Estimates for ideal, clean interfaces

We ran ML-r2SCAN+rVV10 on Fd$\bar{3}$m LaNi$_2$(111) on Pm$\bar{3}$m Sc$_3$InN(100) and found that its work of separation is 2.1 J/m².
When P6$_3$/mmc Mg(10$\bar{1}$1) on Fm$\bar{3}$m Pd(111) is calculated with ML-r2SCAN+rVV10, the work of separation is 3.6 J/m².
We ran ML-r2SCAN+rVV10 on F$\bar{4}$3m SiC(110) on Imma Zn$_2$SnO$_4$(010) [spinel (110)] and found that its work of separation is 4.8 J/m².
When I4/mmm Mn3Ga(001) on I4/mmm NbPd3(001) is calculated with ML-r2SCAN+rVV10, the work of separation is 4.7 J/m².
When Fddd TiSi2(001) on F-43m CuI(110) is calculated with ML-r2SCAN+rVV10 (remark: this method failed a lab check: work of separation), the work of separation is 1.3 J/m².
We ran ML-r2SCAN+rVV10 on Im$\bar{3}$m Cr(100) on Pm$\bar{3}$m MgAu(111) and found that its work of separation is 2.5 J/m².
When P6$_3$/mmc Tm(0001) on Fm$\bar{3}$m Mg$_2$Ge(110) is calculated with ML-r2SCAN+rVV10 (remark: this method failed a lab check: work of separation), the work of separation is 2.1 J/m².
We ran ML-r2SCAN+rVV10 on Ta(110) in contact with AlPO$_4$(10$\bar{1}$2) (remark: this method failed a lab check: a work of adhesion's change between two substrates) and found that its work of separation is 1.8 J/m².
When Pm$\bar{3}$m PaIr$_3$(111) on R$\bar{3}$m B$_6$P(0001) is calculated with ML-r2SCAN+rVV10 (remark: this method failed a lab check: work of separation), the work of separation is 4.3 J/m².
When R$\bar{3}$m Sr$_2$NBr(0001) on P6$_3$mc ZnS(0001)B is calculated with ML-r2SCAN+rVV10, the work of separation is 0.3 J/m².
When Fdd2 Y$_3$Ge$_5$(010) on P2$_1$/c Pd$_7$Se$_2$(001) is calculated with ML-r2SCAN+rVV10, the work of separation is 2.8 J/m².
When Pm$\bar{3}$m ErMg(111) on Pm$\bar{3}$m ZrRu(110) is calculated with ML-r2SCAN+rVV10, the work of separation is 3 J/m².
When Fm$\bar{3}$m Co$_2$MnSi(111) on R$\bar{3}$m Sb(0001) is calculated with ML-r2SCAN+rVV10, the work of separation is 2.4 J/m².
We ran ML-r2SCAN+rVV10 on P$\bar{4}$2$_1$c Pd$_4$Se(001) on Fm$\bar{3}$m ThGe(100) and found that its work of separation is 3.3 J/m².
We ran ML-r2SCAN+rVV10 on P63/mmc MoS2(0001) on I-42m Cu2CdGeTe4(103) and found that its work of separation is 0.3 J/m².
When Pnma PdSi(101) on Im-3m Na(110) is calculated with ML-r2SCAN+rVV10, the work of separation is 1.5 J/m².
When R-3m LiPb(10-11) on Pnma Cr3C(001) is calculated with ML-r2SCAN+rVV10, the work of separation is 2.6 J/m².
When R$\bar{3}$m Bi$_2$Te$_3$(0001) on F$\bar{4}$3m ZnTe(111)A is calculated with ML-r2SCAN+rVV10, the work of separation is 0.3 J/m².
When C2/m Sr$_2$Ru$_3$O$_{10}$(100) on Fd$\bar{3}$m C(110) is calculated with ML-r2SCAN+rVV10 (remark: this method failed a lab check: work of separation), the work of separation is 0.5 J/m².
We ran ML-r2SCAN+rVV10 on Fd-3m HfMo2(100) on Pnma Cr3C(011) and found that its work of separation is 5.1 J/m².
When P$\bar{4}$m2 InGaP$_2$(100) [zincblende (110)] on Pm$\bar{3}$m KMgF$_3$(100) is calculated with ML-r2SCAN+rVV10, the work of separation is 0.4 J/m².
When Pm$\bar{3}$m ScAl$_3$(100) on P6$_3$/mmc MnAs(10$\bar{1}$0) is calculated with ML-r2SCAN+rVV10, the work of separation is 1.8 J/m².
We ran ML-r2SCAN+rVV10 on P-3m1 SiTe2(01-11) on Pmmn TaNi3(010) and found that its work of separation is 3.5 J/m².
When Fm$\bar{3}$m CoSi$_2$(111) on Pm$\bar{3}$n V$_3$Si(100) is calculated with ML-r2SCAN+rVV10, the work of separation is 4 J/m².